Surrogate-model predictions

{"formula": "alpha-Al2O3", "sg": "R-3c", "case": "In on Al's site next to Mo on Al's site", "xc": "ML-estimated DFT-HSE06", "pairing energy (> 0 is attractive) for Fermi energy at the conduction band edge [eV]": 0.07}
{"formula": "monoclinic hafnia", "case": "Fe–Y complex (Fe_Hf–Y_Hf)", "xc": "ML-predicted DFT-HSE06", "remark": "shallow levels aren't counted", "ε(2-/3-) − Ev [eV]": 3.67}